Estimates, from a fitted model

> what's the room-temperature ML-estimated refraction index of IO?
2.3